Values estimated by a neural network for real and hypothetical materials.

formula  space group  method  lowest bare plasma energy over all polarisations [eV]
monoclinic Ca₄PdN  C2/m  ML-r2SCAN+rVV10  1.90
YIn  Cmcm  ML-r²SCAN  2.64
orthorhombic YAlAs₂  Pmn2₁  ML-r2SCAN+rVV10  0.94
tetragonal La₃Ga₃Ir₂Pd  P4/mcc  ML-r²SCAN  2.57
Nb4Al3Ga3Ge4  P-1  ML-r²SCAN  2.10
rhombohedral ScHf₂Co₉  R3̄m  ML-r²SCAN  2.78
monoclinic PtSn₂  C2  ML-r²SCAN  3.74
orthorhombic ScMg₂Bi  Cmcm  ML-r²SCAN  2.63
monoclinic Y₆SiSb₂Te₃  C2/m  ML-r2SCAN+rVV10  3.35
orthorhombic CaFeB₄  Cmmm  ML-r²SCAN  1.04
NbY8  I4/mmm  ML-r²SCAN  2.05
cubic Zr₂₇GeIrN₁₄  F4̄3m  ML-r²SCAN  1.58
Ca2Ag4InSi3  P-4m2  ML-r²SCAN  5.03
TiSb3P2Pd6  P21/m  ML-r²SCAN  2.81
orthorhombic NiRh₅Al₆  Immm  ML-r²SCAN  3.96
cubic Ti₆In₂H  Fm3̄m  ML-r²SCAN  1.67